Approximate values: calculated results with some random noise added.

Density functional theory with approximate hybrid DFT (HSE06) puts the segregation energy from bulk Si0.5Ge0.5 for Ga in place of Ge or Si at the interface of Si0.5Ge0.5 on Si(110) (1.19×10¹⁴ per cm²) (remark: the alloy is an ordered stand-in) at about 0.1 eV.
The vacancy formation energy (Evf) that approximate DFT (r2SCAN) assigns to the Mg–vacancy pair moving on the Mo sublattice in Mo (Im-3m, no. 229, bcc) is about 3.05 eV.
For a W3Nb/a-ZrO2 gate stack (remark: a learned potential made the glass), approximate DFT (r2SCAN) gives the unrelaxed work of separation as 3.11 J/m².
The approximate r2SCAN+rVV10 with HSE06 band edges band offset CBM(GdVO4) − CBM(Ba3P14) for a GdVO4 (110) (I41/amd)/Ba3P14 (010) (P21/c) junction (remark: 4f levels left out) is -1.25 eV.
